Calculated results with some random noise added

Calculations on the nearest-neighbour configuration of substitutional C on the O site and the Mg_Hf substitutional defect in monoclinic HfO2 with approximate HSE06 yield a E(+1/0) − E_VBM of 3.18 eV.